Predictions of a model fitted to DFT for real and hypothetical materials:

ML-r2SCAN meta-GGA run on YZn3As3 in No. 194 finished: optical dielectric constant calculated with r2SCAN = 13.2